Rough figures, taken from calculations and perturbed at random

The H_i defect and the Mg-on-Ga substitution side by side in ZB GaAs was studied in approximate HSE06, where its binding energy at E_F = the conduction band's bottom equals -0.43 eV.
N on Se's site next to Nb on W's site in 2H-WSe2 was studied in approximate HSE06, where its pair binding energy (N_Se(0) + Nb_W(-1) + h⁺ → N_Se–Nb_W(0)) equals 0.69 eV.
Within approximate HSE06, a strontium atom occupying a hafnium site paired with a hydrogen atom at an interstitial site in polar orthorhombic HfO2 is found to have a binding energy (positive if they attract) (between neutral defects) of 4.71 eV.
Within approximate HSE06, Si at an interstitial site next to Ga substituting for Si in silicon (remark: Ga_Si–Si_i(+1) has rearranged away from the named sites) is found to have a neutral-state association energy of 1.18 eV.
Within approximate HSE06, the Al-on-Si substitution directly beside the F-on-O substitution in ZrSiO4 (I41/amd) is found to have a binding energy of the pair in charge state 0 of 1.1 eV.
The Ge_Al-Zr_Al complex in α-Al2O3 was studied in approximate HSE06, where its energy released by the reaction Ge_Al(-1) + Zr_Al(+1) → Ge_Al–Zr_Al(0) equals 1.59 eV.
Within approximate HSE06, Al at a site normally held by Si immediately neighbouring interstitial H in α-quartz SiO2 (remark: Al_Si–H_i(-2) is lower with its parts further apart) is found to have an equilibrium binding energy at the conduction band's bottom of -1.44 eV.
Nitrogen at a boron site next to a hydrogen atom at an interstitial site in h-BN (P63/mmc) was studied in approximate HSE06 (remark: N_B(+2) may not be converged), where its binding energy with the Fermi level at the valence band's top equals -0.7 eV.
Within approximate HSE06, the F-on-S substitution immediately neighbouring an extra H atom between lattice sites in 2H-MoS2 (P63/mmc) is found to have a fixed-charge binding energy for F_S(0) + H_i(-1) → F_S–H_i(-1) of 1.11 eV.
Within approximate HSE06, a complex of a Ge_Al substitution and a N atom at an interstitial site in wurtzite AlN (P63mc) is found to have an energy released by the reaction Ge_Al(+1) + N_i(0) → Ge_Al–N_i(+1) of 0.06 eV.
C on O's site next to Mg on Hf's site in HfZrO4 (Pc) (an ordered alloy) was studied in approximate HSE06 (remark: the host may rearrange around C_O(+4)), where its complex binding energy with E_F at mid-gap equals 2.92 eV.
Within approximate HSE06, one Ge atom in place of a host Y atom and one H atom in an interstitial position on neighbouring sites in bixbyite Y2O3 is found to have a fixed-charge binding energy (q = +2) of 0.59 eV.
Cl on O's site next to a vacancy of Zr in baddeleyite (ZrO2) was studied in approximate HSE06 (remark: Cl_O–v_Zr can rearrange into a lower defect; v_Zr can rearrange into a lower defect), where its equilibrium binding energy at mid-gap equals 3.34 eV.
Al on Ge's site next to Bi on Ge's site in diamond-cubic Ge (Fd-3m) was studied in approximate HSE06, where its binding energy with the Fermi level at the conduction band's bottom equals 0.44 eV.
Sn replacing a Ga atom beside substitutional Ca on the Ga sublattice in beta-Ga2O3 was studied in approximate HSE06, where its energy gain upon Ca_Ga(0) + Sn_Ga(+1) → Ca_Ga–Sn_Ga(+1) equals 0.01 eV.
Within approximate HSE06, a complex of Al at a Si site and Sc on the Si site in 4H-SiC is found to have a E_B (neutral) of 0.41 eV.
Cl on S's site next to Mo on W's site in bulk 2H-WS2 was studied in approximate HSE06, where its binding energy of the complex formed via Cl_S(0) + Mo_W(0) → Cl_S–Mo_W(0) equals 0.34 eV.
Within approximate HSE06, a complex of substitutional C on the P sublattice and Cd substituting for In in cubic InP (F-43m) (remark: C_P–Cd_In can rearrange into a lower defect) is found to have a binding energy, neutral complex from neutral partners of -0.55 eV.
An O interstitial beside Si replacing a N atom in β-Si3N4 was studied in approximate HSE06 (remark: Si_N–O_i can rearrange into a lower defect), where its neutral-state association energy equals 3.82 eV.
O on As's site next to interstitial H in B3 AlAs was studied in approximate HSE06, where its binding energy with the Fermi level at mid-gap equals 1.51 eV.
Within approximate HSE06, a complex of an yttrium atom occupying a tin site and a H_i interstitial in tetragonal SnO is found to have an energy released by the reaction Y_Sn(+1) + H_i(+1) + 2 e⁻ → Y_Sn–H_i(0) of 1.44 eV.
Within approximate HSE06, the B_Si-C_N complex in sinoite (Si2N2O) (remark: B_Si–C_N can rearrange into a lower defect) is found to have a binding energy (positive if they attract) (B_Si(0) + C_N(0) → B_Si–C_N(0)) of 0.42 eV.
Within approximate HSE06, Si replacing a Ge atom next to Si replacing a Ge atom in rutile GeO2 is found to have an energy released by the reaction Si_Ge(0) + Si_Ge(0) → Si_Ge–Si_Ge(0) of -0.38 eV.
Ga on In's site next to Ti on In's site in bixbyite In2O3 (Ia-3) was studied in approximate HSE06, where its complex binding energy, Ga_In(0) + Ti_In(+1) → Ga_In–Ti_In(+1) equals 0.03 eV.